| Formula | Symmetry | Functional | B0 [GPa] |
|---|---|---|---|
| CoSc2Se2 | P4/nmm | ML-DFT (r2SCAN) | 79 |